In place of calculations or measurements, all entries below give a machine-learned model's estimate of what the named method would yield. Some random noise has been added.

The relaxed work of separation (impurity left on the energetically preferred surface) for Co(0001) bonded to TiN(110) (rock salt type) with 0.17 ML of B in between (remark: this method has passed no lab check, and failed one on pairs that react), according to surrogate r2SCAN+rVV10, is 3.57 J/m2.
The surrogate r2SCAN+rVV10 result for the relaxed separation energy per unit area of a layer of Sn(100) on a substrate of B-terminated ScB2(0001) (aluminium diboride type) with F at a dose of 5.4e14 cm^-2 sandwiched between them (remark: this method has passed no lab check, and failed one on pairs that react) is 1.2 J/m2.
If surrogate r2SCAN is used for a layer of Cu(001) on a substrate of Ti-terminated TiB2(0001) (aluminium diboride type) with 2.5e14 atoms/cm² of C sandwiched between them (remark: not checked against measurements), the resulting work of separation (relaxed, with the impurity staying on whichever surface gives the lower energy) is 3.8 J/m2.
Note that the surrogate r2SCAN separation energy per unit area (after relaxation, impurity kept on the side that minimizes the energy) for a layer of Pt3Sn(111) on a substrate of PbO(001) (litharge type) with a sheet density of 1.1e15 S atoms per cm² sandwiched between them (remark: not checked against measurements) is about 0.02 J/m2.
The surrogate r2SCAN+rVV10 number for the relaxed work of adhesion of Sr(001) on Zr-terminated ZrB2(0001) (aluminium diboride type) with Cl at 1.50 monolayer coverage between them (remark: this method has passed no lab check, and failed one on pairs that react) is 1.1 J/m2.
For a film of Sn(100) on Mo2B(101) (CuAl2 type) with 6.6 atoms of S per square nanometre at the interface (remark: this method has passed no lab check, and failed one on pairs that react), the relaxed work of separation (cost per unit area of detaching the film, with the impurity on the more favourable face) at the surrogate r2SCAN+rVV10 level of theory is 0.6 J/m2.
Surrogate r2SCAN | a film of Ru(0001) on TaN(10-10) (tungsten carbide structure) with S at a coverage of 1/2 ML at the interface (remark: not checked against measurements) | relaxed adhesion energy (work per area to split the interface, minimized over which surface keeps the impurity) | 0.04 J/m2
System: Ca(111) on TiN(110) (rock salt type) with C at 5.0 atoms per nm² trapped beneath the film (remark: not checked against measurements); functional: surrogate r2SCAN; interfacial work of separation (both surfaces relaxed, impurity retained by the one that binds it more strongly): about 2.51 J/m2.
Checked the surrogate r2SCAN+rVV10 impurity-modified work of separation for the W(110)/LaPO4(010) (monazite type) interface with 7.0 atoms of Cl per square nanometre (remark: this method failed a lab check: a work of adhesion's change between two substrates) and got about 0.2 J/m2.
The entry for a layer of Co(0001) on a substrate of Al-terminated V2AlC(0001) (211 MAX type) with 11.9 atoms/nm² of B sandwiched between them (remark: not checked against measurements) records the surrogate r2SCAN relaxed separation work as 3.4 J/m2.
As for the Pb(111)/HfGeO4(112) (scheelite type) interface with 2.3 atoms/nm² of N (remark: this method failed a lab check: a work of adhesion's change between two substrates), the relaxed work of separation with surrogate r2SCAN+rVV10 comes out at about 1.1 J/m2.
For the relaxed work of separation (cost per unit area of detaching the film, with the impurity on the more favourable face) of Ta(110) bonded to WSi2(101) (molybdenum disilicide type) with O at 5.6 atoms per nm² in between (remark: not checked against measurements), surrogate r2SCAN yields 1.6 J/m2.
